Estimates, from a fitted model

ML-estimated electronic permittivity:
Sr0.08Cd0.92O is 4.99
Be₀.₅Hg₀.₅Se is 7.6
NaZnCl₃ is 2.61
KLiMo₃O₁₀ is 3.63
CdCu2GeSe3.42S0.58 is 8.5
Ba₃Ge₂MgO₈ is 3.37
InRu0.02S0.98 is 8.3
K₀.₀₆Na₅.₉₄Si₁₀O₂₃ is 2.42
KAgTe is 6.3
yttrium sesquiselenide is 6.4
cupric iodide is 6.9
LiGe₃GaSe₈ is 6.4
Hf₀.₅Y₀.₅O₁.₉ is 4.02
Gd(AlO₂)₃ is 3.29
Na₇NO₅ is 2.49
Ba₅Zr₃F₂₂ is 2.34
palladium aluminate is 3.92
SbF5 is 2.03
K₀.₈Cs₀.₂Cl is 2.25
germylene is 4.53
Te0.85S0.15O3 is 4.04
Cu₇BiO₁₂ is 15.8
FeAl2N3 is 6.3
MgGeP2 is 8.2